ML-r²SCAN predicts that Hf2ZrN4 (Fd-3m) has an E_f of -1.82 eV/atom.